Output of a DFT surrogate for real and hypothetical materials (not calculations)

Q: What does ML-r2SCAN+rVV10 with HSE06 band edges give for Cmcm TiSi2(010) on C2/c GdNbO4(110), fit 2 (remark: this method failed a lab check; 4f levels left out)?
A: The n-type Schottky barrier is 1.1 eV.

Q: What does ML-r2SCAN+rVV10 with HSE06 band edges give for the antifluorite Rh2P(111)/tetragonal SrWO4(101) interface (remark: this method failed a lab check)?
A: The n-type Schottky barrier is 2.2 eV.